La₃N₂ (space group Fddd, no. 70), (010) surface by ML-r2SCAN → WF 2.44 eV